compound	symmetry	method	G-modulus [GPa]
CuZn2Ge	#2	ML-r²SCAN	28.0